Machine-learning estimates, not calculations

1. wurtzite AlN (P63mc), Be on Al's site next to Fe on Al's site: surrogate HSE06 binding energy of the complex (> 0 is attractive) for neutral defects 0.29 eV